ML estimates for possibly hypothetical materials (not calculations).

With ML-r2SCAN+rVV10, we obtain for the (012) As₆S₁₁Te₂ surface in #29 an ionization potential (IP) of 5.64 eV.
Calculations on a-Si₀.₆₃Zn₀.₃₁B₀.₀₆O₁.₆₆ with ML-r2SCAN+rVV10 (remark: a learned potential made the glass) yield a ρ of 2.92 g/cm3.
With ML-DFT-r2SCAN, we obtain for AgC₂O₆Sr in #15 a CBM effective mass of 5.2 m_e.
Calculations on the (010) MnO₈Sb₂V surface in #65 with ML-r2SCAN+U yield a surface energy σ of 0.73 J m⁻².